Task: estimate the ML-r²SCAN result for non-crystalline magnesium silicon oxynitride (Si/(Mg+Si) = 0.4, N/(N+O) = 0.21) (remark: a learned potential made the glass).
Answer: formation energy -2.50 eV per atom